These calculated values have been blurred a little, so none is exact.

The approximate r2SCAN (VASP, relaxed) data give the ΔSBH for electrons for Al_Ge at the a-Ti<sub>0.50</sub>(Si,Ge)0.50/Si<sub>0.5</sub>Ge<sub>0.5</sub> contact (plane 1, site 3, 1 Ge + 3 Si neighbours, sample 11) as 0.6 eV.
The predicted ΔSBH for electrons for sample 4 of the contact of amorphous Ni<sub>0.50</sub>Si<sub>0.50</sub> on silicon with Si replaced by Se at plane 2, site 2 (4 Si neighbours), using approximate HSE06 with spin–orbit coupling, is -0.77 eV.
Entry for the Sb-doped Si<sub>0.5</sub>Ge<sub>0.5</sub>/a-Ti<sub>0.50</sub>(Si,Ge)0.50 junction (wide sample 3, dopant on Si site 1 in plane 1, next to 1 Ti + 2 Ge + 2 Si): approximate r2SCAN (VASP, relaxed) ΔSBH for electrons = -0.05 eV.
If approximate r2SCAN (VASP, relaxed) is used for B_i in the film of the a-Co<sub>0.50</sub>Si<sub>0.50</sub>/Si contact stack (site 1, coordination shell of 2 Co, sample #4), the resulting ΔSBH for electrons is 0.12 eV.
Approximate r2SCAN (Ansatz, on VASP's structure, k points: 4) puts the ΔSBH for electrons for the In dopant occupying void site 3, surrounded by 2 Ti and 8 Ge atoms, in the film of amorphous-Ti<sub>0.50</sub>Ge<sub>0.50</sub>-on-Ge contact sample 2 at about 0.03 eV.
The predicted ΔSBH for electrons for B for Si in plane 5 (site 1, with 4 Si as neighbours) at a contact of amorphous Ti0.50Si0.50 on Si, sample 26, using approximate HSE06 with spin–orbit coupling, is about 0.87 eV.
System: sample 10 of the contact of amorphous Ti<sub>0.50</sub>Si<sub>0.50</sub> on silicon with Si replaced by B at plane 5, site 2 (4 Si neighbours); functional: approximate HSE06 with spin–orbit coupling; ΔSBH for electrons: about 1.13 eV.
Note on substitutional Al on Si site 2 (2 Ge and 2 Si neighbors) in layer 2 of the a-Ti<sub>0.50</sub>(Si,Ge)0.50/Si<sub>0.5</sub>Ge<sub>0.5</sub> interface (sample 3): ΔSBH for electrons with approximate r2SCAN (VASP, relaxed) is about 0.3 eV.
For substitutional Sb on Si site 1 (2 Ge and 2 Si neighbors) in layer 5 of the a-Ti<sub>0.50</sub>(Si,Ge)0.50/Si<sub>0.5</sub>Ge<sub>0.5</sub> interface (sample 2), the approximate r2SCAN (Ansatz, unrelaxed, spin orbit: False) ΔSBH for electrons is -0.6 eV.
Here the ΔSBH for electrons for the In dopant occupying void site 2, surrounded by 1 Mo and 7 Si atoms, in the film of amorphous-Mo<sub>0.33</sub>Si<sub>0.67</sub>-on-Si contact sample 3 is given by approximate r2SCAN (VASP, relaxed, k points: 4, spin orbit: False) as -0.24 eV.
For the ΔSBH for electrons for sample 2 of the contact of amorphous Ni<sub>0.50</sub>Si<sub>0.50</sub> on silicon with Si replaced by Sn at plane 4, site 1 (4 Si neighbours), the approximate r2SCAN (VASP, relaxed) value is 0.06 eV.
Based on approximate HSE06 with spin–orbit coupling, the ΔSBH for electrons for sample 2 of the contact of amorphous Pt<sub>0.50</sub>Si<sub>0.50</sub> on silicon with Si replaced by B at plane 2, site 4 (4 Si neighbours) is estimated at about 0.38 eV.
Evaluating the ΔSBH for electrons for Ga for Si in plane 3 (site 2, with 4 Si as neighbours) at a contact of amorphous Ti0.50Si0.50 on Si, sample 1 with approximate r2SCAN (Ansatz, unrelaxed) gives about 0.41 eV.
Using approximate HSE06 with spin–orbit coupling, we find that the ΔSBH for electrons for Sb substituting for Ge in an amorphous Ti<sub>0.50</sub>(Si,Ge)0.50 contact film on Si<sub>0.5</sub>Ge<sub>0.5</sub> (sample 6, site 6, 5 Ti and 2 Si neighbors) is about -0.1 eV.
For B_Ge at the a-Ti<sub>0.62</sub>(Si,Ge)0.38/Si<sub>0.5</sub>Ge<sub>0.5</sub> contact (plane 2, site 2, 2 Ge + 2 Si neighbours, sample 1), the ΔSBH for electrons at the approximate r2SCAN (VASP, unrelaxed, k points: 4) level of theory is about 0.26 eV.
The ΔSBH for electrons that approximate r2SCAN (VASP, relaxed, force limit: 0.01) assigns to substitutional B on Ge site 5 (5 Ti and 3 Ge neighbors) in the film of the amorphous Ti<sub>0.50</sub>Ge<sub>0.50</sub>/Ge contact (sample 3) is about -0.01 eV.
When the Sn-for-Si substitution in layer 1 of a-Mo<sub>0.33</sub>Si<sub>0.67</sub>/Si interface sample 2 (site 1, NN: 1 Mo + 4 Si) is treated with approximate HSE06 with spin–orbit coupling, the ΔSBH for electrons is about 0.0 eV.
